Estimates, from a fitted model

Columns: ML-estimated bulk modulus [GPa]; ML-estimated atomic volume Ω [Å³ per atom]; ML-estimated Young's modulus [GPa]; ML-estimated Debye temperature [K]
AlLi3O, 52, 12.35, 86, 612
Ga0.5Fe0.5F3, 29.5, 12.21, 87, 426
Zr2ReN, 201, 15.63, 237, 352
Ba3YZn9P9, 64, 21.1, 95, 330
Cr2Se4Si (#70), 41.5, 21.6, 64, 243
Na5O4Tl, 53, 14.78, 66, 340
As2Mg3O8, 82, 12.19, 120, 516
Co23Sn6, 164, 12.61, 167, 349
Al2CCr3, 163, 11.67, 213, 456
FO2Sb, 64, 12.45, 132, 399
NbV2, 185, 15.34, 108, 319
O3Pd, 79, 11.27, 113, 368
Ho2CoSb8, 69, 25.2, 96, 236
TaZn0.0376C0.9024 (#225), 326, 11.27, 473, 557
Se3Ti2 (#164), 67, 20.0, 99, 292
CuFe2S2.4Se0.6, 57, 18.98, 63, 278